Surrogate-model predictions for materials that may not exist (not simulated directly):

We ran an ML model of a learned potential on non-crystalline GaCaON (26.9 at.% Ga, 18.7 at.% Ca, 45.2 at.% O and 9.3 at.% N) and found that its density ρ is 3.92 g/cm3.
When Y$_8$GaCoTe$_5$Se$_4$ (#6) is calculated with ML-r2SCAN+rVV10, the estimated VBM–CBM gap is 0.00 eV.
When Rb$_3$Np$_2$Hg$_8$Se$_7$S$_8$ (#6) is calculated with ML-r2SCAN+rVV10, the free-carrier plasma frequency is 0.64 eV.
We ran ML-HSE on Mg$_5$Al$_3$Ga$_3$O$_{14}$ (#2) and found that its estimated VBM–CBM gap is 5.47 eV.
When the Rh$_2$B$_3$ (10$\bar{1}$2) surface (#194) is calculated with ML-r²SCAN, the electron work function is 4.95 eV.
When Ra$_2$PtThO$_6$ (#225) is calculated with ML-r²SCAN, the formation energy per atom is -2.69 eV per atom.
We ran ML-r²SCAN on Ca$_3$Ru$_2$Zn$_9$ (#71) and found that its modulus of rigidity (G) is 34.8 GPa.
When tetragonal niobium arsenide (001) on a trigonal BaMg$_2$As$_2$(0001) substrate is calculated with ML-r2SCAN+rVV10 (remark: this method failed a lab check), the interfacial work of separation is 2.07 J/m².
We ran ML-r²SCAN on MgS$_2$O$_5$ (#60) (temperature: 300 K) and found that its κ$_L$ (isotopically pure) is 3.4 W m-1 K-1.
When V on Al's site in AlN (Fm-3m) is calculated with an ML model of the study of a defect (r2SCAN, against HSE06's band edges) (remark: further charges may be stable), the ΔH$_f$ of the defect at E$_F$ = E$_{VBM}$ + E$_g$/2 in its most favorable growth limit is 1.26 eV.
When a cubic indium antimonide (110)/titanium dioxide (100) [P4$_2$/mnm] heterostructure is calculated with ML-r2SCAN+rVV10 with HSE06 band edges, the valence band discontinuity ΔE$_v$ (positive if higher in InSb) is 2.94 eV.
When a monoclinic hafnium trisulfide (001)/cubic boron arsenide (110) heterostructure is calculated with ML-r2SCAN+rVV10 with HSE06 band edges, the valence band discontinuity ΔE$_v$ (positive if higher in HfS$_3$) is -1.14 eV.
We ran ML-r²SCAN on a single Nb ↔ Ge site swap in YNbGe (#62) (charge: 0) and found that its formation energy of a pair of neighbouring anti-site defects is 2.57 eV.
When SrLa$_3$Ni$_2$N$_4$ (#38) is calculated with ML-r²SCAN, the compression modulus is 109 GPa.
When the titanium aluminide (101)/vanadium pentoxide (001) (shcherbinaite structure) interface is calculated with ML-r2SCAN+rVV10 with HSE06 band edges, the electron barrier height is 0.33 eV.
We ran ML-RPBE on the (010) surface of Sr2UTiMoWO13 (P-1) and found that its RPBE adsorption energy of O is 3.28 eV.